Calculated results with some random noise added

HfO2 (space group Pca21), N on O's site next to interstitial H by approximate HSE06 → transition level (+4/+2) above E_v 1.35 eV
Ga2O3 (space group C2/m), interstitial copper (Cu_i) diffusion, β-phase, 1+ charge state by approximate r2SCAN → E_m along [0 1 0] 0.13 eV
3C-SiC, pair made of carbon on the silicon site and a silicon vacancy by approximate HSE06 (remark: C_Si–v_Si(+1) can rearrange into a lower defect; C_Si–v_Si can rearrange into a lower defect) → donor level (+1/0) above E_v 0.96 eV
α-quartz SiO2 (space group P3221), pair made of a carbon dopant on a silicon site and a nitrogen dopant on an oxygen site by approximate HSE06 → complex binding energy for neutral defects (positive means attraction) 0.76 eV
ZnO, pair made of a lithium dopant on a zinc site and a magnesium dopant on a zinc site by approximate HSE06 → acceptor level (0/-1) above E_v -0.32 eV
zinc-blende SiGe (space group F-43m), pair made of a germanium vacancy and oxygen in an interstitial position, an ordered alloy by approximate HSE06 (remark: the host may rearrange around v_Ge–O_i(-1); v_Ge–O_i(-2) can rearrange into a lower defect; the host may rearrange around v_Ge–O_i(-2); v_Ge–O_i can rearrange into a lower defect) → double acceptor level (-1/-2) above E_v 0.61 eV
AlN, pair made of a scandium dopant on an aluminum site and a silicon dopant on an aluminum site by approximate HSE06 → complex binding energy for (Sc_Al-Si_Al)^{+1} formed from Sc_Al^{0} + Si_Al^{+1} (positive means attraction) -0.21 eV
SnO2 (space group P42/mnm), interstitial indium (In_i) diffusion, rutile, 3+ charge state by approximate r2SCAN → E_m along [0 0 1] 0.52 eV
ZnTe, interstitial carbon (C_i) diffusion, 2- charge state by approximate HSE06 → E_m (3D) 1.72 eV
HfSiO4 (space group I41/amd), interstitial tin (Sn_i) diffusion, zircon-type, 4+ charge state by approximate HSE06 → E_m along [0 0 1] 0.79 eV
InGaZnO4 (space group P2/m), pair made of an aluminum dopant on a zinc site and a nitrogen dopant on an oxygen site, an ordered alloy by approximate HSE06 (remark: Al_Zn–N_O(+5) has rearranged away from the named sites; Al_Zn–N_O(+5) may not be converged; the host may rearrange around Al_Zn–N_O(+5)) → transition level (+5/+1) above E_v 0.6 eV
GaN, pair made of a calcium dopant on a gallium site and hydrogen in an interstitial position by approximate HSE06 → donor level (+1/0) above E_v 0.27 eV
cubic Sc2O3 (space group Ia-3), F on O's site next to a vacancy of Sc by approximate HSE06 (remark: the host may rearrange around F_O–v_Sc(+2); the host may rearrange around F_O–v_Sc(+1)) → double donor level (+2/+1) above E_v 0.42 eV
cuprite (Cu2O), pair made of a nitrogen dopant on an oxygen site and hydrogen in an interstitial position by approximate HSE06 → complex binding energy for Fermi level at the valence band maximum (positive means attraction) 1.26 eV
CuAu-I ordered InGaAs2 (space group P-4m2), pair made of a tellurium dopant on an arsenic site and a gallium vacancy, an ordered alloy by approximate HSE06 (remark: v_Ga can rearrange into a lower defect) → complex binding energy for Fermi level at the valence band maximum (positive means attraction) 0.75 eV
Ge, pair made of a substitutional arsenic atom and a substitutional carbon atom by approximate HSE06 → acceptor level (0/-1) above E_v 0.83 eV